Estimates, from a fitted model

ML-estimated volume modulus [GPa]
CoRuO3 214
K2SiSe3 16.9
CrLiO 100
FeSi(OH)6 68
B2Sb 95
Ca2LuRuO6 150
Na0.8051Cu0.0249Fe1.72Se2 28.5
Fe1.37O5Sc0.63Ti 173